Predictions of a model fitted to DFT for materials that may not exist (not calculations)

[ML-DFT (r2SCAN)] KLiZn9Ge7O17 in Pca21: electron effective mass = 0.90 m_e